# A fitted model's guesses for known or invented materials (not calculations)

With ML-DFT (r2SCAN), we obtain for H3 O6 P2 Tl1 (space group #14) a vt of 1.50 km s⁻¹. Calculations on Ge1 O5 Sr1 Zr1 (space group #15) with ML-DFT (r2SCAN) yield a vt of 3.03 km s⁻¹. Calculations on ScRhMgCu (space group Cm) with ML-DFT (r2SCAN) yield a vt of 2.44 km s⁻¹. Calculations on O12 Sr3 Y4 (space group #204) with ML-DFT (r2SCAN) yield a vt of 3.29 km s⁻¹. With ML-DFT (r2SCAN), we obtain for Cd1 Hg1 S2 (space group #26) a vt of 1.54 km s⁻¹. Calculations on BaSr2Hf4Zr2N9 (space group P-4m2) with ML-DFT (r2SCAN) yield a vt of 3.49 km s⁻¹. Calculations on Fe3 Mo6 O24 V1 (space group #146) with ML-r2SCAN+U yield a vt of 2.59 km s⁻¹. Calculations on Au3 Ba5 O2 Pt5 (space group #36) with ML-DFT (r2SCAN) yield a vt of 1.55 km s⁻¹. Calculations on Ca2CoInO5 (space group Cmc21) with ML-DFT (r2SCAN) yield a vt of 3.32 km s⁻¹. With ML-DFT (r2SCAN), we obtain for Ca3 Ga5 Sr9 Ti1 (space group #127) a vt of 2.14 km s⁻¹. With ML-DFT (r2SCAN), we obtain for Ca2Sn4V3Sb (space group P3m1) a vt of 2.46 km s⁻¹. Calculations on In3 O12 Rh2 Ta1 Zn2 (space group #2) with ML-DFT (r2SCAN) yield a vt of 2.99 km s⁻¹. Calculations on Al2 O3 Se1 Zn1 (space group #1) with ML-DFT (r2SCAN) yield a vt of 3.44 km s⁻¹. With ML-r2SCAN+rVV10, we obtain for Cu1 F24 N10 Ni12 O8 (space group #2) a vt of 2.66 km s⁻¹. With ML-r2SCAN+rVV10, we obtain for C4H4N4O8 (space group #2) a vt of 1.86 km s⁻¹. With ML-r2SCAN+rVV10, we obtain for C2H8Li2Br8O8 (space group #2) a vt of 1.51 km s⁻¹. Calculations on O24 V3 Y11 (space group #1) with ML-DFT (r2SCAN) yield a vt of 3.31 km s⁻¹. Calculations on La1 Pt1 Zn6 (space group #123) with ML-DFT (r2SCAN) yield a vt of 1.80 km s⁻¹. With ML-DFT (r2SCAN), we obtain for Mg5SN2O (space group P212121) a vt of 4.88 km s⁻¹. Calculations on Co17 In22 Pd7 Sc4 (space group #44) with ML-DFT (r2SCAN) yield a vt of 2.34 km s⁻¹. Calculations on La1 Rh2 Si1 (space group #63) with ML-DFT (r2SCAN) yield a vt of 2.47 km s⁻¹. Calculations on Pd3 Sc1 (space group #221) with ML-DFT (r2SCAN) yield a vt of 2.50 km s⁻¹. Calculations on Ca2 Cu1 Pt6 (space group #225) with ML-DFT (r2SCAN) yield a vt of 1.93 km s⁻¹. With ML-r2SCAN+U, we obtain for Li1 Mn2 Na3 O14 S4 (space group #14) a vt of 3.05 km s⁻¹. Calculations on Zr4Ag3Au3O2 (space group P63mc) with ML-DFT (r2SCAN) yield a vt of 2.09 km s⁻¹. With ML-DFT (r2SCAN), we obtain for Ag1 Pt7 (space group #225) a vt of 1.84 km s⁻¹. With ML-r2SCAN+rVV10, we obtain for BaCa3Te4 (space group Cmmm) a vt of 2.29 km s⁻¹. With ML-DFT (r2SCAN), we obtain for Al24 Pt15 Rh16 (space group #12) a vt of 2.60 km s⁻¹. With ML-DFT (r2SCAN), we obtain for MgPdF6 (space group P-31c) a vt of 2.86 km s⁻¹. Calculations on Ca2 Ga1 Si10 (space group #55) with ML-DFT (r2SCAN) yield a vt of 4.25 km s⁻¹. Calculations on Al4 Ca1 Ge2 Ru1 (space group #21) with ML-DFT (r2SCAN) yield a vt of 3.42 km s⁻¹. Calculations on Fe5 Mg1 Y4 (space group #123) with ML-DFT (r2SCAN) yield a vt of 2.33 km s⁻¹.